Estimates for ideal, clean interfaces

C2/m TaSb2(10-1) on P42/nmc ZrO2(101) was studied in ML-r²SCAN+rVV10 (remark: this method failed a lab check: work of separation), where its interfacial work of separation equals 0.4 J m⁻².
a cubic Rb₃AuO(110)/rhombohedral LaAlO₃(112̄0) junction was studied in ML-r²SCAN+rVV10, where its interfacial work of separation equals 0.5 J m⁻².
Within ML-r²SCAN+rVV10, a Mg(0001) coating on Ta-terminated TaN(101̄1) (tungsten carbide structure) (remark: this method has passed no lab check, and failed one on pairs that react) is found to have an interfacial work of separation of 2.6 J m⁻².
Within ML-r²SCAN+rVV10, a TiAl(101) coating on W-terminated W₂B(001) (CuAl2 type) (remark: this method has passed no lab check, and failed one on pairs that react) is found to have an interfacial work of separation of 5 J m⁻².
a hexagonal WC(101̄0)/tetragonal PbTiO₃(210) junction was studied in ML-r²SCAN+rVV10 (remark: this method failed a lab check: work of separation), where its interfacial work of separation equals 1.5 J m⁻².
Within ML-r²SCAN+rVV10, a rock-salt HoAs(100)/tetragonal TiAl(110) junction is found to have an interfacial work of separation of 2.2 J m⁻².
an orthorhombic NiSi(001)/tetragonal TiAl(001) junction was studied in ML-r²SCAN+rVV10, where its interfacial work of separation equals 4.7 J m⁻².
Within ML-r²SCAN+rVV10, a C15 YRh₂(100)/rhombohedral CaGa₂As₂(101̄4) junction (remark: this method failed a lab check: work of separation) is found to have an interfacial work of separation of 2.2 J m⁻².
a tetragonal Hf₃Si₂(100)/fcc Cu(110) junction was studied in ML-r²SCAN+rVV10, where its interfacial work of separation equals 3.8 J m⁻².
an orthorhombic SrRuO₃(100)/perovskite YScO₃(001) junction was studied in ML-r²SCAN+rVV10 (remark: this method failed a lab check: work of separation), where its interfacial work of separation equals 3.3 J m⁻².
Within ML-r²SCAN+rVV10, P-62m Pd2Si(0001) on R-3m NaScO2(0001) (remark: this method failed a lab check: work of separation) is found to have an interfacial work of separation of 0.7 J m⁻².
a β-W(100)/cubic MgAu(100) junction was studied in ML-r²SCAN+rVV10, where its interfacial work of separation equals 3.4 J m⁻².
a body-centered tetragonal In(101)/monoclinic ScAl₃N₄(010) [wurtzite (11-20)] junction was studied in ML-r²SCAN+rVV10 (remark: this method failed a lab check: work of separation), where its interfacial work of separation equals 0.9 J m⁻².
a cubic HfB₁₂(111)/orthorhombic ZrGe₂(010) junction was studied in ML-r²SCAN+rVV10, where its interfacial work of separation equals 4.1 J m⁻².
Within ML-r²SCAN+rVV10, Fm-3m Au(111) on C2/c Bi2Se3O10(100) (remark: this method failed a lab check: work of separation) is found to have an interfacial work of separation of 0.4 J m⁻².
Within ML-r²SCAN+rVV10, a β′-NbRu(110)/orthorhombic BaPdS₂(010) junction (remark: this method failed a lab check: work of separation) is found to have an interfacial work of separation of 2.3 J m⁻².
a tetragonal FePt(100)/α-MoB(001) junction was studied in ML-r²SCAN+rVV10, where its interfacial work of separation equals 4.7 J m⁻².
V(110) on LiAlO2(100) (γ-LiAlO2 structure) was studied in ML-r²SCAN+rVV10 (remark: this method failed a lab check: a work of adhesion's change between two substrates), where its interfacial work of separation equals 0.9 J m⁻².
Within ML-r²SCAN+rVV10, Fm-3m Th(110) on Fm-3m Fe3Al(111) is found to have an interfacial work of separation of 3.3 J m⁻².
Within ML-r²SCAN+rVV10, P21/m HfSe3(001) on Pnma NdRhO3(100) is found to have an interfacial work of separation of 0.6 J m⁻².
Within ML-r²SCAN+rVV10, a rutile RuO₂(110)/cubic TaC(100) junction is found to have an interfacial work of separation of 2.4 J m⁻².
Within ML-r²SCAN+rVV10, Cmcm CaAg(111) on P63/mmc Co(0001) is found to have an interfacial work of separation of 2.4 J m⁻².
Within ML-r²SCAN+rVV10, a rhombohedral Ni₃C(011̄2)/cubic TiW(111) [bcc (111)] junction is found to have an interfacial work of separation of 5.6 J m⁻².
Within ML-r²SCAN+rVV10, an orthorhombic FeAl₆(001)/zircon-type CaCrO₄(100) junction (remark: this method failed a lab check: work of separation) is found to have an interfacial work of separation of 2.2 J m⁻².